Estimated by a model fitted to DFT

| Formula | Space group | Case | Functional | Result |
|---|---|---|---|---|
| wurtzite AlN | P63mc | nearest-neighbour pair of one Cd atom in place of a host Al atom and Ga at a site normally held by Al | estimated HSE06 | association energy for Cd_Al(0) + Ga_Al(0) → Cd_Al–Ga_Al(0) 0.03 eV |
| sinoite (Si2N2O) | - | F on N's site next to Te on O's site | ML-predicted HSE06 | stabilization energy of the pair in F_N(0) + Te_O(0) → F_N–Te_O(0) 1.27 eV |
| 2H-WS2 | - | nearest-neighbor pair of zirconium in place of one tungsten atom and selenium at a sulfur site | ML-predicted HSE06 | energy lowering upon pairing, Se_S(0) + Zr_W(-1) → Se_S–Zr_W(-1) 0.05 eV |
| rutile GeO2 | P42/mnm | nearest-neighbour configuration of the N_i defect and C at an interstitial site | surrogate HSE06 | complex binding energy for total charge +1 2.77 eV |